Estimates for ideal, clean interfaces

Calculations on TiRe(110) [Pm-3m]/MoTe2(0001) [P63/mmc] with surrogate r2SCAN+rVV10 (remark: this method failed a lab check: work of separation) yield a W_sep of 2 J/m².
Calculations on Fm-3m Na2S(110) on F-43m CdTe(100) with surrogate r2SCAN+rVV10 yield a W_sep of 0.57 J/m².
Calculations on the Bi2O3(−101)/Mo(110) interface with surrogate r2SCAN+rVV10 (remark: this method failed a lab check: a work of adhesion's change between two substrates) yield a W_sep of 2.06 J/m².
Calculations on AgAuF4(110) [I4/mcm]/MgAl2C2(10-11) [P-3m1] with surrogate r2SCAN+rVV10 yield a W_sep of 1.9 J/m².
With surrogate r2SCAN+rVV10, we obtain for ZrN(100) [Fm-3m]/Mo5Ge3(100) [I4/mcm] a W_sep of 1.92 J/m².
Calculations on P6/mmm TaB2(10-11) on Pnma YCrO3(100) with surrogate r2SCAN+rVV10 (remark: this method failed a lab check: work of separation) yield a W_sep of 1.74 J/m².
With surrogate r2SCAN+rVV10, we obtain for Fd-3m LuRh2(100) on I4/mmm TiAl3(001) a W_sep of 4.56 J/m².
Calculations on LaRu2(111) [Fd-3m]/ZnSb2O6(101) [P42/mnm] with surrogate r2SCAN+rVV10 (remark: this method failed a lab check: work of separation) yield a W_sep of 3.02 J/m².
Calculations on ScGe(111) [Cmcm]/ZnGeN2(010) [Pna21] with surrogate r2SCAN+rVV10 (remark: this method failed a lab check: work of separation) yield a W_sep of 1.91 J/m².
With surrogate r2SCAN+rVV10, we obtain for AgIn5Se8(001) [P-42m]/Si(100) [Fd-3m] a W_sep of 1.12 J/m².
Calculations on Ta(100) [Im-3m]/TaNi3(001) [Pmmn] with surrogate r2SCAN+rVV10 yield a W_sep of 4.73 J/m².
With surrogate r2SCAN+rVV10, we obtain for R32 Ni3S2(10-11) on I4/mmm Ba4As2O(001) (remark: this method failed a lab check: work of separation) a W_sep of 0.87 J/m².
Calculations on ScB12(110) [Fm-3m]/Pd3B(001) [Pnma] with surrogate r2SCAN+rVV10 yield a W_sep of 3.42 J/m².
With surrogate r2SCAN+rVV10, we obtain for ZrRu(110) [Pm-3m]/Rb2O(111) [Fm-3m] (remark: this method failed a lab check: work of separation) a W_sep of 0.52 J/m².
Calculations on the KCl(110)/Al(111) interface with surrogate r2SCAN+rVV10 (remark: this method failed a lab check: a work of adhesion's change between two substrates) yield a W_sep of 0.37 J/m².
With surrogate r2SCAN+rVV10, we obtain for Ta2GaC(0001) [P63/mmc]/HgI2(001) [P42/nmc] (remark: this method failed a lab check: work of separation) a W_sep of 1.88 J/m².